Er3NaTe2 in P-62m, hexagonal, neutral Na vacancy, under sodium-rich conditions; ML-DFT-r2SCAN; ΔEf: 0.62 eV
Gd3La13O24 in C2, monoclinic; ML-DFT-r2SCAN; incompressibility: 122 GPa
amorphous La0.8Pb0.2O1.6 on GaN; ML-r²SCAN with hybrid band edges (remark: a learned potential made the glass; this method failed a lab check); conduction band discontinuity (barrier for electrons): 0.94 eV
non-crystalline Ta22Hf6.9Sr1.2O69.9; ML-r²SCAN with HSE06's shift (remark: a learned potential made the glass; this method failed a lab check); predicted optical gap E_opt from Tauc extrapolation: 4.74 eV
InP6N11 in C2/m, monoclinic; ML-r²SCAN+rVV10; valence-band hole effective mass: 2.08 m_e
a-In0.6Ti0.4O1.7/GaN; ML-r²SCAN with hybrid band edges (remark: a learned potential made the glass; this method failed a lab check); conduction band discontinuity (barrier for electrons): -0.28 eV
Bi2AcAg2KSe6 in C2/m, monoclinic; ML-r²SCAN+rVV10; predicted electronic band gap: 1.07 eV
In9MgLa2 in P4/mmm, tetragonal; ML-DFT-r2SCAN; plasma energy ħω_p: 5.08 eV
LuCa2SbSe6 in P21/c, monoclinic, at 300 kelvin; ML-DFT-r2SCAN; lattice contribution to thermal conductivity in the isotopically pure limit: 1.26 W m-1 K-1
Tb2In2Po2Te5Pt2 in Cm, monoclinic; ML-r²SCAN+rVV10; enthalpy of formation: -0.85 eV atom⁻¹
amorphous Y37Hf6S42Se15; ML-r²SCAN+rVV10 (remark: a learned potential made the glass); Young's modulus (Y): 67 GPa
Mg45Hf13Si in R3m, rhombohedral; ML-DFT-r2SCAN; incompressibility: 54 GPa